Estimates, from a fitted model

# ML-estimated lattice constant c [ångströms]; ML-estimated incompressibility [GPa]; ML-estimated Young's modulus [GPa]; ML-estimated atomic volume Ω [Å³/atom]; ML-estimated formation enthalpy [eV/atom]
hexagonal RbAg5O3 [P-6] | 5.90 52 35.3 18.60 -0.41
GdNi4Ir [P6/mmm] | 4.579 170 203 14.21 -0.35
tetragonal TiCrBiPbO6 [P4mm] | 8.12 109 144 12.59 -2.1
LaYb2IO4 [P4/mmm] | 11.72 75 103 17.70 -3.4
NaIn2AgSe4 [I-42d] | 12.26 37.3 29.7 28.3 -0.68
hexagonal Hf2Al0.4Sn0.6C [P6_3/mmc] | 16.64 160 239 16.67 -0.8
trigonal LiWH2Rb2O9 [P3_221] | 9.45 23.8 30.2 14.26 -1.4
In0.8Sn0.2Bi2Te4 [R-3m] | 45.35 35.2 44.2 32.7 -0.27